# ML estimates for possibly hypothetical materials

La2Pd3AgGa4 (P-4m2, #115) by ML-r²SCAN → ε″ (interband, 3 eV) 6.1
Li4Si2Sb (Cmmm, #65) by ML-r²SCAN → ε″ (interband, 3 eV) 13